# Properties predicted by machine learning for real and hypothetical materials (not simulated directly)

Task: estimate the ML-DFT-HSE06 result for MnSO3 (space group P21/c).
Answer: formation energy per atom -1.61 eV atom⁻¹

Task: estimate the ML-DFT-HSE06 result for YMg₃Sc₂Cu₃Se₉ (space group #63).
Answer: estimated E_gap 1.66 eV

Q: What does an ML model of the study of adsorption in HSE06 (starting from r²SCAN+rVV10's structures) give for the (301) facet of TaFeGe (space group #62)?
A: The HSE06 adsorption energy of O is -1.71 eV.

Task: estimate the ML-DFT-HSE06 result for the (120) facet of Cu₂CaGeTe₄ (space group #31) (from the bulk band edges).
Answer: E_vac − E_VBM 5.16 eV

Q: What does ML-DFT-HSE06 give for the point defect v_Ge in Ca₃Ge₂P₄ (space group #14) (remark: further charges may be stable)?
A: The charge-state transition level (+1/0) referenced to the VBM is 0.81 eV.

Task: estimate the ML-DFT-r2SCAN result for Ba₆Ag₂Hf (space group #71).
Answer: ħω_p 1.41 eV

Q: What does ML-DFT-r2SCAN give for Na₃Ni₂Al (space group #121)?
A: The formation energy per atom is 0.12 eV atom⁻¹.

Task: estimate the ML-r²SCAN+rVV10 with HSE06 band edges result for TbHg(100) [Pm3̄m] deposited on YTaO₄(001) [P2/c], coincidence cell 2 (remark: this method failed a lab check; 4f levels left out).
Answer: n-type Schottky barrier 0.83 eV